A fitted model's guesses for real and hypothetical materials (not simulated directly):

ML-DFT (r2SCAN) predicts that a (121)-oriented orthorhombic LiClO4 surface (Pnma, orthorhombic) has an ionization energy of 8.4 eV. ML-r2SCAN+U+rVV10 gives the (010) surface of rokühnite (FeCl2·2H2O) (from the bulk band edges) an ionization energy of 5.7 eV. ML-DD-RSH-CAM gives Ti_Hf in triclinic Hf3Y4O12 (P-1, triclinic) (remark: further charges may be stable) a (0/-) CTL above the VBM of 5.2 eV. ML-r2SCAN+rVV10 gives a (01-11)-oriented trigonal Ag12In32Ca9Sr3 surface (P-3m1, trigonal) a WF of 3.7 eV. ML-r2SCAN with HSE06's shift predicts that amorphous Al67Si17Ca16 oxynitride with 17% N (remark: a learned potential made the glass; this method failed a lab check) has an estimated Tauc-plot optical bandgap of 5.2 eV. ML-DFT (r2SCAN) predicts that monoclinic Ir9Ni10Nb15Mn6 (Cm, monoclinic) has an estimated energy band gap of 0.0 eV. ML-r2SCAN+U+rVV10 predicts that K2FeOBr5 (I4mm) has a hole effective mass mh* of 1.3 m₀. ML-r2SCAN with hybrid band edges gives an InAs channel with an a-ZrO2 dielectric (remark: a learned potential made the glass; this method failed a lab check) an Ec(ZrO2) - Ec(InAs) of 2.8 eV. ML-r2SCAN+rVV10 gives monoclinic ZrNaKS3 (C2/c, monoclinic) an electron effective mass m* of 1.4 m₀. ML-r2SCAN+U predicts that the (010) surface of SrCaMn2O6 (Pmc21) (from the bulk band edges) has an ionization energy of 6.5 eV. ML-DFT (r2SCAN) predicts that orthorhombic Au3Y2 (Fdd2, orthorhombic) has an enthalpy of formation of -0.9 eV/atom. ML-DFT (r2SCAN) predicts that monoclinic Nb2Si2SnGeSb2Ir4 (Pm, monoclinic) (remark: without LO-TO splitting) has a top zone-centre optical mode of 365 1/cm. ML-DFT (r2SCAN) predicts that SnP3/6H-SiC (000-1) has an interfacial energy per unit area (γ_int) of 1.4 J/m². ML-DFT (r2SCAN) gives Cu2S2O7 (C2/c) (temperature: 300) a κL (avg., isotopically pure, 300 K, r2SCAN-BTE) of 1.0 W/mK. ML-r2SCAN with HSE06 band edges gives RuO2/F-terminated diamond (110) (remark: this method failed a lab check) an Ec − EF at the interface of 1.8 eV. ML-r2SCAN+rVV10 gives the ZrPtGe (001)/CrB (111) interface (remark: this method failed a lab check) a work of separation (WoS) of 3.7 J/m².